compound; space group; functional; result
CaIrSb2; P4/nmm, tetragonal; ML-DFT-r2SCAN; ρ·λ 17.0 ×10⁻¹⁶ Ω m²
Ti4AlSnCu2; I-4m2, tetragonal; ML-DFT-r2SCAN; cohesion energy 4.42 eV per atom
Y8W11O46; P2, monoclinic; ML-r2SCAN+U; mh* (∥ c) 16.0 mₑ
hexagonal YCu5(0001)/tetragonal FeNi(001) interface; -; ML-r2SCAN+rVV10; work function difference (YCu5 minus FeNi) -0.19 eV